# Machine-learning estimates for possibly hypothetical materials

[ML-r2SCAN + SOC] Ge6H4Br2O4 (space group No. 14): spin-splitting coefficient αCB = 0.0000 eV Å